Machine-learning estimates, not calculations

Within ML-r2SCAN+rVV10, cubic YbHg (100) on a cubic NaCl (100) substrate (remark: this method failed a lab check: work of separation) is found to have a W_sep of 0.37 J/m^2.
monoclinic Ni3Sn4 (100) on a trigonal Pr2O3 (0001) substrate was studied in ML-r2SCAN+rVV10 (remark: this method failed a lab check: work of separation), where its W_sep equals 1.39 J/m^2.
Within ML-r2SCAN+rVV10, cubic FeRh (100) on a tetragonal Zr2Si (211) substrate is found to have a W_sep of 3.71 J/m^2.
R-3m As(0001) on Fdd2 Au2O3(010) was studied in ML-r2SCAN+rVV10 (remark: this method failed a lab check: work of separation), where its W_sep equals 1.42 J/m^2.
Within ML-r2SCAN+rVV10, P-3m1 Ti2O(0001) on P63/mmc Zr2InN(0001) is found to have a W_sep of 4.11 J/m^2.
the YTaO4 (010) (M′-fergusonite type)/RuAl (110) interface was studied in ML-r2SCAN+rVV10 (remark: this method failed a lab check: a work of adhesion's change between two substrates), where its W_sep equals 1.15 J/m^2.
Within ML-r2SCAN+rVV10, the B-terminated TiB2 (0001) (aluminium diboride type)/Mg (0001) interface (remark: this method has passed no lab check, and failed one on pairs that react) is found to have a W_sep of 3.72 J/m^2.
I41/amd HfSiO4(100) on F-43m BeS(111)A was studied in ML-r2SCAN+rVV10, where its W_sep equals 1.21 J/m^2.
trigonal SiO2 (10-10) on a hexagonal SrIn2P2 (0001) substrate was studied in ML-r2SCAN+rVV10, where its W_sep equals 2.36 J/m^2.
Within ML-r2SCAN+rVV10, hexagonal Sr3GaN3 (0001) on an orthorhombic AgCuS (001) substrate is found to have a W_sep of 1.75 J/m^2.
Within ML-r2SCAN+rVV10, hexagonal AuSn (10-10) on a cubic ZrN (100) substrate is found to have a W_sep of 1.31 J/m^2.
orthorhombic Cu3Sn (001) on a tetragonal ZnCN2 (110) substrate was studied in ML-r2SCAN+rVV10 (remark: this method failed a lab check: work of separation), where its W_sep equals 0.56 J/m^2.